Estimates for ideal, clean interfaces

Compound & Theory & Remark & Work of separation [J/m2] \\
\hline
Nb$_{4}$O$_{5}$ (100) deposited on Cu$_{3}$VSe$_{4}$ (110) & surrogate r2SCAN+rVV10 & this method failed a lab check: work of separation & 1.59 \\
WC (10$\bar{1}$0) deposited on InAs (100) & surrogate r2SCAN+rVV10 & this method failed a lab check: work of separation & 2.17 \\
P-6m2 MoC(11-20) on Fd-3m LiGa(111) & surrogate r2SCAN+rVV10 & - & 2.21 \\
Y(0001) on Pd2Si(0001) (Fe2P structure) & surrogate r2SCAN+rVV10 & this method has passed no lab check, and failed one on pairs that react & 3.52 \\
TiC (100) deposited on CaSO$_{4}$ (010) & surrogate r2SCAN+rVV10 & this method failed a lab check: work of separation & 0.62 \\
Cs (111) deposited on SrCaSi (100) & surrogate r2SCAN+rVV10 & this method failed a lab check: work of separation & 0.39 \\
Pnma Fe3C(110) on Fddd TiSi2(001) & surrogate r2SCAN+rVV10 & - & 4.27 \\
AlAs (100) deposited on SrMg$_{2}$Sb$_{2}$ (0001) & surrogate r2SCAN+rVV10 & - & 1.11 \\
P21/c MoO2(010) on I4/mmm MoSi2(001) & surrogate r2SCAN+rVV10 & - & 1.85 \\
I4/mcm Co2B(110) on P63/mmc AuSn(10-11) & surrogate r2SCAN+rVV10 & - & 3.8 \\
P21/c Co2Al9(001) on Pm-3m PbTiO3(100) & surrogate r2SCAN+rVV10 & this method failed a lab check: work of separation & 2.34 \\
LiTa$_{3}$O$_{8}$ (110) deposited on Rb$_{2}$PbCl$_{6}$ (110) & surrogate r2SCAN+rVV10 & - & 0.27 \\
Cmcm NiB(110) on P6/mmm TaB2(10-11) & surrogate r2SCAN+rVV10 & - & 3.15 \\
Ta$_{3}$AlC$_{2}$ (0001) deposited on CoPt (101) & surrogate r2SCAN+rVV10 & - & 5.23 \\
HoRh (111) deposited on LaH$_{2}$ (111) & surrogate r2SCAN+rVV10 & - & 2.25 \\
Mg (0001) deposited on PdGe (101) & surrogate r2SCAN+rVV10 & - & 2.11 \\